Estimates, from a fitted model

Columns: ML-estimated volume per atom V₀ [Å³]; ML-estimated bulk modulus [GPa]; ML-estimated thermal expansion coefficient [10⁻⁶/K]; ML-estimated Young's modulus [GPa]; ML-estimated formation enthalpy per atom [eV/at.]
Ca4PtTi3O12 (No. 83) is 11.24 170 12 215 -3.05
Ni13Hf8P3 is 13.82 190 10 235 -0.76
WNb2O7 is 12.30 170 3.7 208 -2.59
K2ZrS3 is 27.5 27 23 37.7 -1.72
Rb(MgAs)2 is 26.6 32 22 52 -0.77
Sr2GaN2Cl is 19.41 70 12 90 -1.37
SrNb4 is 21.7 100 9 76 0.13
Rb2ErLiCl6 is 27.4 23 34 29.8 -2.45
CsBaYF6 is 18.71 35 23 43.1 -4.01
P63/mmc In4BIr6 is 16.04 200 9 185 -0.22
H2VSe2(AsSe4) is 22.0 18 21 23.6 -0.27
Cs2Ta3PSeO19 is 17.46 37 19 49.7 -1.87
Co0.75Ni4.25As2 (No. 185) is 12.13 170 14 156 -0.28
SbS0.75Se0.25I is 30.0 21 24 27.3 -0.31
NaAlS3Cl4O6 is 20.3 13 27 19.8 -1.48
SVAgO6 is 12.62 52 13 57 -1.59
B6Ni12Sc (No. 166) is 9.78 210 10 272 -0.39
KGe6O3N3H4Mo is 15.53 32 17 48.4 -0.67
Cs0.9Zn0.79V1.21F6 is 15.06 47 16 63 -3.09
Cs2IrI6 is 40.6 12 40 15.4 -0.90
LaCo2 is 16.89 100 11 72 -0.10
WTe3Br5 (No. 4) is 32.5 14 27 19.9 -0.40
Ba0.4Sr2.6V2O8 is 14.60 74 14 92 -3.06
KFeH4C2ClO6 (No. 29) is 12.40 28 20 34.0 -1.30
Bi2SNb2O11 is 13.67 66 8 98 -2.06
I213 Ba3O2Cl2 is 25.6 46 19 51 -3.02
SrAs2SiO8 (No. 12) is 12.56 78 9 124 -2.28
EuY5CuO10 is 13.25 150 8 176 -3.51
H10Si5S2N2O4F6 is 12.86 13 26 18.8 -1.66
KYCO3F2 is 13.37 52 19 71 -2.96
Tb5Si14Co4 is 16.12 120 11 182 -0.67
PdH9C4SCl is 10.94 12 29 14.0 -0.13